Values estimated by a neural network for known or invented materials

formula; space group; system; theory; remark; result
junction between β-AlGaO₃ and β-Al₁.₅In₀.₂₅Ga₀.₂₅O₃, strained to β-Al₀.₇₅Ga₁.₂₅O₃ (−201); -; -; an ML model of a dielectric-dependent hybrid+SOC; this method failed a lab check; valence band lineup (β-AlGaO₃ measured from β-Al₁.₅In₀.₂₅Ga₀.₂₅O₃) -0.08 eV
amorphous magnesium silicon aluminum oxide (Mg₀.₅₁Si₀.₂₈Al₀.₂₁O₁.₃₈₅); -; -; ML-r2SCAN+rVV10; a learned potential made the glass; energy of formation -3.04 eV atom⁻¹
Al0.25Ga0.75As0.5P0.5/GaAs on Si0.5Ge0.5(110); -; -; ML-HSE06+SOC; this method failed a lab check; conduction band lineup (GaAs measured from Al₀.₂₅Ga₀.₇₅As₀.₅P₀.₅) -0.20 eV
junction between InGaSb (In fraction 0.1875) and InAlAs (In fraction 0.4375), strained to GaSb (001); -; -; ML-HSE06+SOC; this method failed a lab check; conduction band lineup (In₀.₄₃₇₅Al₀.₅₆₂₅As measured from In₀.₁₈₇₅Ga₀.₈₁₂₅Sb) -0.14 eV
Lu₃RhO₆; R-3, rhombohedral; -; ML-r2SCAN+rVV10; -; mh 5.2 m_0
Ir(001)/scheelite-type CaMoO₄(112) interface; -; -; ML-r2SCAN+rVV10 with HSE06 band edges; -; Schottky barrier height for electrons 1.19 eV
Ca₂SrWO₆(111) slab; Fm-3m, cubic; -; ML-r2SCAN+rVV10; -; γ_surf 0.98 J m⁻²
BaSe₃(100) on top of hexagonal CdS(0001)A; -; -; ML-r2SCAN+rVV10; this method failed a lab check; work of separation per unit area 0.81 J m⁻²
ZnMnS2; P3m1; -; ML-r2SCAN and HSE06; -; high-frequency dielectric constant 5.12
C₁₅H₁₆N₂O₃(10-1) slab; P-1, triclinic; from the bulk band edges; ML-r2SCAN+rVV10; -; ionization potential (IP) 5.23 eV
Cu2GaAlSe2S2; C2; Ag on Al's site, in the growth that favours it most; ML-r2SCAN with HSE06 band edges; further charges may be stable; midgap formation energy 0.68 eV
CaYMg; I4mm, tetragonal; neutral Y vacancy, yttrium chemical potential at its upper limit; ML-r2SCAN meta-GGA; -; defect formation enthalpy ΔHf 1.47 eV
Y₅Al₂Cr₅Ga₃O₃₀(110) slab; P4₂nm, tetragonal; -; ML-r2SCAN meta-GGA; -; γ_surf 0.71 J m⁻²
CdZr(BO₃)₂; R-3, rhombohedral; neutral O vacancy, oxygen chemical potential at its upper limit; ML-HSE06 hybrid DFT; -; defect formation enthalpy ΔHf 6.05 eV
NbS₂/1L-ZrS₂ junction; -; -; ML-r2SCAN+rVV10 with HSE06 band edges; this method failed a lab check; Schottky barrier height for electrons 1.13 eV
amorphous SiBON (31.9 at.% Si, 2.8 at.% B, 60.1 at.% O and 5.2 at.% N); -; -; ML-r2SCAN meta-GGA; a learned potential made the glass; dielectric constant κ (static) 4.01
Sr₄IrRuO₂F₁₂; Cc, monoclinic; -; ML-r2SCAN meta-GGA; -; estimated band gap 0.52 eV
amorphous Se28Si16S37Te19; -; -; an ML model of a learned potential; -; mass per unit volume 3.31 g/cm³
Ba₂YBiO₆; P2₁3, cubic; -; ML-r2SCANh; without LO-TO splitting; highest-frequency Γ mode without LO–TO splitting 703 1/cm
monolayer HfSe2 on VS2; -; -; ML-r2SCAN+rVV10 with HSE06 band edges; this method failed a lab check; Schottky barrier height for electrons 0.77 eV
junction between AlSb and MgSTe (Te fraction 0.5625), strained to In₀.₁₂₅Ga₀.₈₇₅Sb (110); -; -; ML-HSE06+SOC; this method failed a lab check; conduction band lineup (MgS₀.₄₃₇₅Te₀.₅₆₂₅ measured from AlSb) -0.24 eV
ScV₃O₉; P2₁/m, monoclinic; Sc diffusing interstitially, ion charge: 3, path: the easiest; ML-HSE06 on a learned potential's paths; -; diffusion energy barrier 1.77 eV
SrYCaTaO₆(101) slab; Pc, monoclinic; -; ML-r2SCAN meta-GGA; -; ionization potential (IP) 4.65 eV
LaZnSn3SbPbSe5; P-1; -; ML-r2SCAN meta-GGA; -; high-frequency dielectric constant 14.2
LaAl₂ (lanthanum dialuminide); Fd-3m, cubic; (211) surface; ML-r2SCAN meta-GGA; -; r2SCAN-calculated adsorption energy E_ads for NH₃ -0.97 eV
amorphous As33Sn9Sb16Te42; -; -; ML-r2SCAN+rVV10; a learned potential made the glass; modulus of elasticity 23.8 GPa
La₄LuSe₂I₆; R-3m, rhombohedral; -; ML-HSE06 hybrid DFT; -; estimated band gap 0.00 eV
SrZr0.25Sn0.75O3/BaSn0.25Ge0.75O3 on Ba0.5Pb0.5SnO3(001); -; -; an ML model of a dielectric-dependent hybrid+SOC; this method failed a lab check; conduction band lineup (BaSn₀.₂₅Ge₀.₇₅O₃ measured from SrZr₀.₂₅Sn₀.₇₅O₃) -3.07 eV
Sr₆Cr₅O₁₅; R32, rhombohedral; evaluated at temperature T = 300 K; ML-r2SCAN+U; -; lattice thermal conductivity κ_pure of isotopically pure material 1.77 W/m·K
Li2W2O7; P-1; neutral O vacancy, O-rich; ML-r2SCAN meta-GGA; -; defect formation enthalpy ΔHf 4.98 eV
RbYAl₄CTe₆; F-43m, cubic; -; ML-r2SCAN+rVV10; -; formation energy per atom -0.71 eV atom⁻¹
Gd₃Nb₃Sn₂O₁₆; P3₁21, trigonal; -; ML-r2SCAN meta-GGA; -; bulk modulus B0 162 GPa